Values estimated by a neural network for materials that may not exist

| formula | functional | remark | average bond length [Å] |
|---|---|---|---|
| amorphous B73Ca27 oxide | ML-r2SCAN+rVV10 | a learned potential made the glass | 1.84 |
| a-Si0.73Al0.27O1.43N0.29 | ML-r2SCAN+rVV10 | a learned potential made the glass | 1.69 |
| amorphous As34Te43Se23 | ML-r2SCAN+rVV10 | a learned potential made the glass | 2.59 |
| a-SiO2–Al2O3–BaO (90.1 mol% SiO2, 4.7 mol% Al2O3, 5.2 mol% BaO) | ML-r2SCAN+rVV10 | a learned potential made the glass | 1.74 |
| Ti52Hf48 metallic glass (at.%) | ML-DFT-r2SCAN | a learned potential made the glass | 3.01 |
| a-TiO2–Al2O3–WO3–HfO2 (51.2 mol% TiO2, 16.3 mol% Al2O3, 18.6 mol% WO3, 14 mol% HfO2) | ML-r2SCAN+rVV10 | a learned potential made the glass | 1.92 |
| a-Ni46W42N12 (at.%) | ML-DFT-r2SCAN | a learned potential made the glass | 2.59 |
| a-Te36S64 (at.%) | ML-r2SCAN+rVV10 | a learned potential made the glass | 2.39 |
| a-Ge27Se63S10 (at.%) | ML-r2SCAN+rVV10 | a learned potential made the glass | 2.35 |
| Mo47Co34Ta19 metallic glass (at.%) | ML-DFT-r2SCAN | a learned potential made the glass | 2.78 |
| a-Fe37Si63 (at.%) | ML-DFT-r2SCAN | a learned potential made the glass | 2.49 |
| a-La2O3–Al2O3–ZrO2 (36.5 mol% La2O3, 22.2 mol% Al2O3, 41.3 mol% ZrO2) | ML-r2SCAN+rVV10 | a learned potential made the glass | 2.26 |
| amorphous Si63Mg37 oxynitride with 21% N | ML-r2SCAN+rVV10 | a learned potential made the glass | 1.82 |
| a-ZnO–GeO2–Al2O3 (73.8 mol% ZnO, 19.3 mol% GeO2, 7 mol% Al2O3) | ML-r2SCAN+rVV10 | a learned potential made the glass | 1.92 |
| a-B2O3–SiO2–GeO2 (29 mol% B2O3, 43.9 mol% SiO2, 27.1 mol% GeO2) | ML-r2SCAN+rVV10 | a learned potential made the glass | 1.54 |
| a-Ge7Te93 (at.%) | ML-r2SCAN+rVV10 | a learned potential made the glass | 2.81 |
| a-Ge38Si28Sb34 (at.%) | ML-r2SCAN+rVV10 | a learned potential made the glass | 2.58 |
| a-CaO–SiO2–SrO (55 mol% CaO, 41 mol% SiO2, 4 mol% SrO) | ML-r2SCAN+rVV10 | a learned potential made the glass | 2.17 |
| amorphous Al23P8Se58Te11 | ML-r2SCAN+rVV10 | a learned potential made the glass | 2.38 |
| a-Ga2O3–La2O3–SnO2 (33.6 mol% Ga2O3, 26.4 mol% La2O3, 40 mol% SnO2) | ML-r2SCAN+rVV10 | a learned potential made the glass | 2.18 |
| a-Sc2O3–La2O3–Al2O3–SiO2 (28.8 mol% Sc2O3, 23.7 mol% La2O3, 16.9 mol% Al2O3, 30.5 mol% SiO2) | ML-r2SCAN+rVV10 | a learned potential made the glass | 2.14 |
| Fe73Co11B16 metallic glass (at.%) | ML-DFT-r2SCAN | a learned potential made the glass | 2.49 |
| a-TiO2–ZrO2–PbO (54 mol% TiO2, 39 mol% ZrO2, 7 mol% PbO) | ML-r2SCAN+rVV10 | a learned potential made the glass | 2.07 |
| a-SiO2–Al2O3–TiO2–Y2O3 (41.6 mol% SiO2, 17.5 mol% Al2O3, 28.6 mol% TiO2, 12.3 mol% Y2O3) | ML-r2SCAN+rVV10 | a learned potential made the glass | 1.92 |